Values estimated by a neural network (not calculations)

ML-r²SCAN with HSE06 band edges gives O vacancy in Lu2P4O13 in C2/c (in the growth that favours it most) (remark: further charges may be stable) a defect formation energy with E_F halfway between the VBM and CBM of 1.18 eV.
an ML model of the study of a defect (r²SCAN+rVV10, against HSE06's band edges) predicts that P on S's site in Ba3SiS5 in Pnma (remark: further charges may be stable) has a formation energy of the defect with the Fermi level at mid-gap, under growth conditions that favour it of 0.92 eV.
an ML model of the study of a defect (r²SCAN, against HSE06's band edges) gives interstitial H in Sr3MgO4 in Pm-3m (remark: further charges may be stable) a formation energy of the defect with the Fermi level at mid-gap, under growth conditions that favour it of 0.47 eV.
ML-r²SCAN with HSE06 band edges gives interstitial H in Cu₃KTe₂ in #12 (at the chemical potential limit most favorable to the defect) (remark: further charges may be stable) a defect formation energy with E_F halfway between the VBM and CBM of 1.10 eV.
an ML model of the study of a defect (r²SCAN, against HSE06's band edges, with one trapped carrier's self-interaction removed) gives interstitial K in ordered Ga₀.₅Al₁.₅O₃ in #2 (remark: further charges may be stable) a formation energy of the defect with the Fermi level at mid-gap, under growth conditions that favour it of 7.43 eV.
ML-r²SCAN+rVV10 with HSE06 band edges gives P vacancy in MgSiAsP in I212121 (in the growth that favours it most) (remark: further charges may be stable) a defect formation energy with E_F halfway between the VBM and CBM of 2.67 eV.
ML-r²SCAN+rVV10 with HSE06 band edges predicts that P on the Fe site in FeIn₇P₈ in #216 (at the chemical potential limit most favorable to the defect) (remark: further charges may be stable) has a defect formation energy with E_F halfway between the VBM and CBM of 1.56 eV.
ML-r²SCAN with HSE06 band edges gives a Ge substitutional on B in B₄CaO₇ in #31 (at the chemical potential limit most favorable to the defect) (remark: further charges may be stable) a defect formation energy with E_F halfway between the VBM and CBM of 3.20 eV.
ML-r²SCAN with HSE06 band edges predicts that a native O interstitial in O₄PtRhSn in #135 (at the chemical potential limit most favorable to the defect) (remark: further charges may be stable) has a defect formation energy with E_F halfway between the VBM and CBM of 1.82 eV.
an ML model of the study of a defect (r²SCAN, against HSE06's band edges) predicts that interstitial Cl in La₃O₇Ta in #63 (remark: further charges may be stable) has a formation energy of the defect with the Fermi level at mid-gap, under growth conditions that favour it of 2.20 eV.
an ML model of the study of a defect (r²SCAN, against HSE06's band edges) predicts that a La substitutional on Ba in BaO₆Sb₂ in #162 (remark: further charges may be stable) has a formation energy of the defect with the Fermi level at mid-gap, under growth conditions that favour it of -0.73 eV.
ML-r²SCAN with HSE06 band edges predicts that a F substitutional on Te in Cu₂S₃SiTeZn in #8 (at the chemical potential limit most favorable to the defect) (remark: further charges may be stable) has a defect formation energy with E_F halfway between the VBM and CBM of 1.41 eV.
an ML model of the study of a defect (r²SCAN, against HSE06's band edges) gives interstitial H in Sc2Se3 in Fddd (remark: further charges may be stable) a formation energy of the defect with the Fermi level at mid-gap, under growth conditions that favour it of 1.41 eV.
an ML model of the study of a defect (r²SCAN, against HSE06's band edges) predicts that an O substitutional on Ge in GeIn₂MgN₄ in #121 (remark: further charges may be stable) has a formation energy of the defect with the Fermi level at mid-gap, under growth conditions that favour it of 6.18 eV.
ML-r²SCAN with HSE06 band edges gives Sn on Te's site in RuSbTe in P21/c (in the growth that favours it most) (remark: further charges may be stable) a defect formation energy with E_F halfway between the VBM and CBM of 0.82 eV.
ML-r²SCAN with HSE06 band edges predicts that a Li substitutional on Ca in CaO₆Sb₂ in #162 (at the chemical potential limit most favorable to the defect) (remark: further charges may be stable) has a defect formation energy with E_F halfway between the VBM and CBM of 1.66 eV.
an ML model of the study of a defect (r²SCAN+rVV10, against HSE06's band edges) gives interstitial O in I₉In₄K₃Na₂ in #71 (remark: further charges may be stable) a formation energy of the defect with the Fermi level at mid-gap, under growth conditions that favour it of 0.97 eV.
ML-r²SCAN+rVV10 with HSE06 band edges predicts that Sn on Se's site in Ga3Ag3Sn2Se8 in I-42m (in the growth that favours it most) (remark: further charges may be stable) has a defect formation energy with E_F halfway between the VBM and CBM of 1.83 eV.
an ML model of the study of a defect (r²SCAN, against HSE06's band edges) predicts that a N substitutional on Se in HfRu₂Se₆ in #31 (remark: further charges may be stable) has a formation energy of the defect with the Fermi level at mid-gap, under growth conditions that favour it of 2.57 eV.
ML-r²SCAN+rVV10 with HSE06 band edges gives As on Se's site in CdMg4Te4Se in Imm2 (in the growth that favours it most) (remark: further charges may be stable) a defect formation energy with E_F halfway between the VBM and CBM of 0.57 eV.
an ML model of the study of a defect (r²SCAN, against HSE06's band edges) predicts that interstitial O in BaZrO3 in Pm-3m (remark: further charges may be stable) has a formation energy of the defect with the Fermi level at mid-gap, under growth conditions that favour it of 2.07 eV.
an ML model of the study of a defect (r²SCAN+rVV10, against HSE06's band edges, with one trapped carrier's self-interaction removed) gives interstitial H in PbSnI6 in P-3m1 (remark: further charges may be stable) a formation energy of the defect with the Fermi level at mid-gap, under growth conditions that favour it of 1.56 eV.
ML-r²SCAN with HSE06 band edges gives a native Zr interstitial in Ga₂N₄ZnZr in #121 (at the chemical potential limit most favorable to the defect) (remark: further charges may be stable) a defect formation energy with E_F halfway between the VBM and CBM of 4.89 eV.
ML-r²SCAN+rVV10 with HSE06 band edges predicts that interstitial H in Ge₂OSe in #11 (at the chemical potential limit most favorable to the defect) (remark: further charges may be stable) has a defect formation energy with E_F halfway between the VBM and CBM of 1.46 eV.
ML-r²SCAN with HSE06 band edges predicts that a P substitutional on S in perovskite CaHfS₃ (at the chemical potential limit most favorable to the defect) (remark: further charges may be stable) has a defect formation energy with E_F halfway between the VBM and CBM of 1.50 eV.
ML-r²SCAN+rVV10 with HSE06 band edges predicts that an Al substitutional on Sb in Sb₂Se₃ in #62 (at the chemical potential limit most favorable to the defect) (remark: further charges may be stable) has a defect formation energy with E_F halfway between the VBM and CBM of 0.60 eV.
ML-r²SCAN with HSE06 band edges predicts that Al on the Zn site in Al₂S₅SrZn in #12 (at the chemical potential limit most favorable to the defect) (remark: further charges may be stable) has a defect formation energy with E_F halfway between the VBM and CBM of 0.00 eV.
ML-r²SCAN with HSE06 band edges predicts that an O-site vacancy in GaNbO₄ in #12 (at the chemical potential limit most favorable to the defect) (remark: further charges may be stable) has a defect formation energy with E_F halfway between the VBM and CBM of 0.14 eV.
ML-r²SCAN with HSE06 band edges gives vanadium on the Al site in AlO₄V in #63 (at the chemical potential limit most favorable to the defect) (remark: further charges may be stable) a defect formation energy with E_F halfway between the VBM and CBM of 0.23 eV.
ML-r²SCAN with HSE06 band edges gives a Pt substitutional on Sb in bytízite (Cu₃SbSe₃) (at the chemical potential limit most favorable to the defect) (remark: further charges may be stable) a defect formation energy with E_F halfway between the VBM and CBM of 1.44 eV.
an ML model of the study of a defect (r²SCAN, against HSE06's band edges) gives a Sc substitutional on Hf in Ca₂HfO₄ in #55 (remark: further charges may be stable) a formation energy of the defect with the Fermi level at mid-gap, under growth conditions that favour it of -0.21 eV.
ML-r²SCAN with HSE06 band edges gives Zr on In's site in SrLaInO4 in Pca21 (in the growth that favours it most) (remark: further charges may be stable) a defect formation energy with E_F halfway between the VBM and CBM of -0.38 eV.